Provenance: each value below was estimated by a machine-learned model emulating the named method, and none was calculated or measured. Some random noise has been added.

With exchange and correlation described by surrogate HSE06, the pair binding energy (neutral charge states, negative if unbound) for the 1NN complex of substitutional Fe on the Ti site with interstitial Ta in anatase TiO2 is 4.5 eV.
Going by surrogate HSE06, the neutral complex binding energy for an extra Au atom between lattice sites and one Bi atom in place of a host O atom on neighbouring sites in rutile SnO2 should be 1.1 eV.
For a defect pair in bixbyite Y2O3 with Zn on the Y sublattice next to Cu occupying one Y site, surrogate HSE06 gives the binding energy (separated minus paired, all defects neutral) as 0.5 eV.
Surrogate HSE06 puts the pair binding energy (neutral charge states, negative if unbound) for an extra C atom between lattice sites and substitutional Al on the La site in adjacent positions in the La2O3 (P-3m1) lattice at about 1.89 eV.
For the pair stabilization energy (energy saved by combining two neutral defects into a neutral complex) of interstitial Ni and Pd at a site normally held by Ti on neighbouring sites in anatase TiO2, surrogate HSE06 yields about 3.6 eV.
The surrogate HSE06 defect-defect binding energy for a defect pair in Al2O3 (R-3c) with interstitial Ru next to the Hf interstitial (remark: all defects neutral) is 0.73 eV.
According to surrogate HSE06, the pair binding energy for an interstitial Au atom paired with the O_P substitutional defect at nearest-neighbour distance in zinc-blende InP (remark: all defects neutral) equals about 1.4 eV.
In surrogate HSE06, the binding energy (separated minus paired, all defects neutral) associated with a pair of adjacent defects in HfSiO4 (I41/amd) comprising substitutional B on the Hf site and the V_O defect is 5.0 eV.
Method: surrogate HSE06; property: neutral-pair binding energy; structure: a single F interstitial paired with the Ta_i defect at nearest-neighbour distance in zinc-blende GaSb; value: 1.2 eV.
